Values estimated by a neural network for known or invented materials (not first-principles results)

Calculations on Ba15CaO4F24 [Cm, monoclinic] with ML-r2SCAN yield an electronic polarisability of 61 Å³ per formula unit. Calculations on the sodium magnesium iodide Na2MgI4 [Pbam, orthorhombic] with ML-r2SCAN yield an electronic polarisability of 26 Å³ per formula unit. With ML-HSE06, we obtain for GdNi2BP2O10 [P21/m] an electronic polarisability of 17 Å³ per formula unit. With ML-r2SCAN+U, we obtain for the titanium niobium oxide TiNb3O6 [R-3, rhombohedral] an electronic polarisability of 22 Å³ per formula unit. Calculations on Ba2ZrFeF10 [P21/c] with ML-HSE06 yield an electronic polarisability of 16 Å³ per formula unit. Calculations on the silver rhenium fluoride Ag2ReF6 [C2/m, monoclinic] with ML-HSE06 yield an electronic polarisability of 11 Å³ per formula unit. Calculations on the hafnium molybdenum oxide HfMoO5 [C2/c, monoclinic] with ML-r2SCAN yield an electronic polarisability of 13 Å³ per formula unit. With ML-HSE06, we obtain for RbFe3(SO4)2(OH)6 [R-3m, rhombohedral] an electronic polarisability of 27 Å³ per formula unit. Calculations on the francium potassium molybdenum fluoride Fr2KMoF6 [Fm-3m, cubic] with ML-r2SCAN+U and HSE06 yield an electronic polarisability of 15 Å³ per formula unit. Calculations on TlCS2 [R-3m] with ML-HSE06 yield an electronic polarisability of 15 Å³ per formula unit. Calculations on yttrium carbonate fluoride [P-62m, hexagonal] with ML-HSE06 yield an electronic polarisability of 5.9 Å³ per formula unit. With ML-r2SCAN, we obtain for BaSrV2P2Pt2O16 [Pc, monoclinic] an electronic polarisability of 38 Å³ per formula unit. Calculations on the indium gold oxide InAu3O6 [C2/m, monoclinic] with ML-r2SCAN yield an electronic polarisability of 21 Å³ per formula unit. With ML-HSE06, we obtain for the sodium zinc indium chloride Na2ZnInCl7 [Imma, orthorhombic] an electronic polarisability of 23 Å³ per formula unit. With ML-HSE06, we obtain for the lead copper oxide PbCu2O4 [I4_1/a, tetragonal] an electronic polarisability of 12 Å³ per formula unit. With ML-HSE06, we obtain for the silver gallium tungsten oxide AgGaW2O8 [P-3m1, trigonal] an electronic polarisability of 18 Å³ per formula unit. With ML-HSE06, we obtain for the aluminum gallium phosphide Al3GaP4 [P-43m, cubic] an electronic polarisability of 27 Å³ per formula unit. Calculations on Au3HSe2O8 [C2/m, monoclinic] with ML-HSE06 yield an electronic polarisability of 26 Å³ per formula unit. With ML-HSE06, we obtain for the neptunium iron copper oxide NpFe10CuO16 [P4_2nm, tetragonal] an electronic polarisability of 48 Å³ per formula unit. With ML-r2SCAN and r2SCAN+rVV10, we obtain for SbSe2 [C2/m, monoclinic] an electronic polarisability of 17 Å³ per formula unit. Calculations on K2PrSbS4 [P2/c] with ML-r2SCAN yield an electronic polarisability of 32 Å³ per formula unit. Calculations on BiMnSe2Cl [Pnma, orthorhombic] with ML-HSE06 yield an electronic polarisability of 21 Å³ per formula unit. With ML-r2SCAN, we obtain for NaAg3S3O6F4 [R-3] an electronic polarisability of 23 Å³ per formula unit. Calculations on C11H16O8 [P2_1, monoclinic] with ML-HSE06 yield an electronic polarisability of 21 Å³ per formula unit.